# Machine-learning estimates

ML-DFT (r2SCAN) run on film of largely disordered La3Ni on a-Al2O3, with 2 interfacial O atoms per nm² (remark: a learned potential made the glass) finished: work of adhesion Wad for rigid separation = 3.71 J/m^2
ML-DFT (r2SCAN) run on film of VTa on a-ZrO2 (remark: a learned potential made the glass) finished: work of adhesion Wad for rigid separation = 3.93 J/m^2
ML-DFT (r2SCAN) run on film of largely disordered LaZr on a-ZrO2 (remark: a learned potential made the glass) finished: work of adhesion Wad for rigid separation = 4.20 J/m^2
ML-DFT (r2SCAN) run on film of Pt3La on a-SiO2 (remark: a learned potential made the glass) finished: work of adhesion Wad for rigid separation = 1.22 J/m^2
ML-DFT (r2SCAN) run on crystalline Mo3HfC4 on amorphous ZrO2 with 4.5 O/nm² between them (remark: a learned potential made the glass) finished: work of adhesion Wad for rigid separation = 3.46 J/m^2
ML-DFT (r2SCAN) run on film of crystalline FeTiN2 on a-HfO2, with 7 interfacial O atoms per nm² (remark: a learned potential made the glass) finished: work of adhesion Wad for rigid separation = 3.84 J/m^2
ML-DFT (r2SCAN) run on film of CaZr on a-HfO2 (remark: a learned potential made the glass) finished: work of adhesion Wad for rigid separation = 3.03 J/m^2
ML-DFT (r2SCAN) run on Mo3Sr on amorphous HfO2 (remark: a learned potential made the glass) finished: work of adhesion Wad for rigid separation = 2.46 J/m^2
ML-DFT (r2SCAN) run on film of crystalline Re on a-HfO2 (remark: a learned potential made the glass) finished: work of adhesion Wad for rigid separation = 2.04 J/m^2
ML-DFT (r2SCAN) run on film of crystalline CuCa on a-HfO2, with 4.5 interfacial O atoms per nm² (remark: a learned potential made the glass) finished: work of adhesion Wad for rigid separation = 3.06 J/m^2
ML-DFT (r2SCAN) run on film of Co3Rh on a-ZrO2 (remark: a learned potential made the glass) finished: work of adhesion Wad for rigid separation = 1.89 J/m^2
ML-DFT (r2SCAN) run on film of GaV on a-SiO2 (remark: a learned potential made the glass) finished: work of adhesion Wad for rigid separation = 0.19 J/m^2
ML-DFT (r2SCAN) run on film of crystalline Pb3Ru on a-ZrO2 (remark: a learned potential made the glass) finished: work of adhesion Wad for rigid separation = 0.27 J/m^2
ML-DFT (r2SCAN) run on film of largely disordered La3Ag on a-ZrO2, with 2 interfacial O atoms per nm² (remark: a learned potential made the glass) finished: work of adhesion Wad for rigid separation = 4.45 J/m^2
ML-DFT (r2SCAN) run on film of Sn3Ir on a-Al2O3, with 4.5 interfacial O atoms per nm² (remark: a learned potential made the glass) finished: work of adhesion Wad for rigid separation = 1.94 J/m^2
ML-DFT (r2SCAN) run on crystalline ReZr on amorphous ZrO2 (remark: a learned potential made the glass) finished: work of adhesion Wad for rigid separation = 4.46 J/m^2
ML-DFT (r2SCAN) run on film of crystalline VMo on a-HfO2, with 4.5 interfacial O atoms per nm² (remark: a learned potential made the glass) finished: work of adhesion Wad for rigid separation = 2.96 J/m^2
ML-DFT (r2SCAN) run on film of largely disordered Lu on a-Al2O3, with 4.5 interfacial O atoms per nm² (remark: a learned potential made the glass) finished: work of adhesion Wad for rigid separation = 4.38 J/m^2
ML-DFT (r2SCAN) run on NbBa on amorphous HfO2 (remark: a learned potential made the glass) finished: work of adhesion Wad for rigid separation = 2.30 J/m^2
ML-DFT (r2SCAN) run on film of Ni3Zr on a-SiO2 (remark: a learned potential made the glass) finished: work of adhesion Wad for rigid separation = 1.35 J/m^2
ML-DFT (r2SCAN) run on film of largely disordered WY on a-Al2O3 (remark: a learned potential made the glass) finished: work of adhesion Wad for rigid separation = 4.21 J/m^2
ML-DFT (r2SCAN) run on film of YMo on a-ZrO2 (remark: a learned potential made the glass) finished: work of adhesion Wad for rigid separation = 3.91 J/m^2
ML-DFT (r2SCAN) run on film of TaZr on a-HfO2, with 2 interfacial O atoms per nm² (remark: a learned potential made the glass) finished: work of adhesion Wad for rigid separation = 3.59 J/m^2
ML-DFT (r2SCAN) run on film of Ti3Ni on a-Al2O3 (remark: a learned potential made the glass) finished: work of adhesion Wad for rigid separation = 3.61 J/m^2
ML-DFT (r2SCAN) run on film of crystalline Mn on a-HfO2 (remark: a learned potential made the glass) finished: work of adhesion Wad for rigid separation = 2.77 J/m^2
ML-DFT (r2SCAN) run on film of crystalline NbAlN2 on a-ZrO2, with 7 interfacial O atoms per nm² (remark: a learned potential made the glass) finished: work of adhesion Wad for rigid separation = 5.05 J/m^2
ML-DFT (r2SCAN) run on film of largely disordered LaTi on a-ZrO2 (remark: a learned potential made the glass) finished: work of adhesion Wad for rigid separation = 4.38 J/m^2
ML-DFT (r2SCAN) run on crystalline PtTa on amorphous ZrO2 with 2 O/nm² between them (remark: a learned potential made the glass) finished: work of adhesion Wad for rigid separation = 3.91 J/m^2
ML-DFT (r2SCAN) run on film of largely disordered La3Hf on a-HfSiO4 (remark: a learned potential made the glass) finished: work of adhesion Wad for rigid separation = 3.26 J/m^2
ML-DFT (r2SCAN) run on Bi3Mn on amorphous ZrO2 with 2 O/nm² between them (remark: a learned potential made the glass) finished: work of adhesion Wad for rigid separation = 1.29 J/m^2
ML-DFT (r2SCAN) run on film of crystalline Os3MoN4 on a-HfO2, with 7 interfacial O atoms per nm² (remark: a learned potential made the glass) finished: work of adhesion Wad for rigid separation = 3.28 J/m^2
ML-DFT (r2SCAN) run on AlZn on amorphous Al2O3 (remark: a learned potential made the glass) finished: work of adhesion Wad for rigid separation = 1.41 J/m^2